Rough figures, taken from calculations and perturbed at random.

Q: What is the approximate r²SCAN vacancy–solute binding energy (positive values indicate attraction) for v<sub>Mo</sub>-mediated Ti<sub>Mo</sub> diffusion in bcc Mo? A: about -0.05 eV.
Method: approximate r²SCAN; property: vacancy–solute binding energy (positive values indicate attraction); structure: v<sub>Pt</sub>-mediated Re<sub>Pt</sub> diffusion in fcc Pt; value: about 0.14 eV.
The predicted vacancy–solute binding energy (positive values indicate attraction) for v<sub>Pt</sub>-mediated Zn<sub>Pt</sub> diffusion in fcc Pt, using approximate r²SCAN, is about 0.00 eV.
Note that the approximate r²SCAN vacancy–solute binding energy (positive values indicate attraction) for v<sub>Ta</sub>-mediated Ag<sub>Ta</sub> diffusion in bcc Ta is 0.19 eV.
With the approximate r²SCAN functional, the vacancy–solute binding energy (positive values indicate attraction) for Ru migration by the vacancy mechanism in Ni (Fm-3m, fcc, on Ni's site, paired with a vacancy of Ni) works out to 0.09 eV.
Our approximate r²SCAN estimate of the vacancy–solute binding energy (positive values indicate attraction) for v<sub>Mo</sub>-mediated Pt<sub>Mo</sub> diffusion in bcc Mo is 0.65 eV.
For v<sub>W</sub>-mediated Pd<sub>W</sub> diffusion in bcc W, approximate r²SCAN gives the vacancy–solute binding energy (positive values indicate attraction) as about 0.62 eV.
In the case of v<sub>Ti</sub>-mediated Ta<sub>Ti</sub> diffusion in hcp Ti, the vacancy–solute binding energy (positive values indicate attraction) from approximate r²SCAN is 0.04 eV.
In approximate r²SCAN, the vacancy–solute binding energy (positive values indicate attraction) associated with v<sub>Ni</sub>-mediated Re<sub>Ni</sub> diffusion in fcc Ni is 0.15 eV.
The table lists the approximate r²SCAN vacancy–solute binding energy (positive values indicate attraction) for Re migration by the vacancy mechanism in Ta (Im-3m, bcc, on Ta's site, paired with a vacancy of Ta) as 0.17 eV.
If approximate r²SCAN is used for Mn migration by the vacancy mechanism in Pt (Fm-3m, fcc, on Pt's site, paired with a vacancy of Pt) (remark: In r2SCAN the guest polarises the host, so that the supercell has 16 Bohr magnetons at the lowest form, and 8 at the saddle), the resulting vacancy–solute binding energy (positive values indicate attraction) is -0.03 eV.
Approximate r²SCAN vacancy–solute binding energy (positive values indicate attraction) for Ta migration by the vacancy mechanism in Rh (Fm-3m, fcc, on Rh's site, paired with a vacancy of Rh): about -0.03 eV.
Method: approximate r²SCAN; property: vacancy–solute binding energy (positive values indicate attraction); structure: v<sub>Mo</sub>-mediated Ru<sub>Mo</sub> diffusion in bcc Mo; value: 0.32 eV.
The approximate r²SCAN data give the vacancy–solute binding energy (positive values indicate attraction) for v<sub>Al</sub>-mediated Ru<sub>Al</sub> diffusion in fcc Al as 0.02 eV.
Approximate r²SCAN vacancy–solute binding energy (positive values indicate attraction) for v<sub>Al</sub>-mediated Mn<sub>Al</sub> diffusion in fcc Al: 0.07 eV.
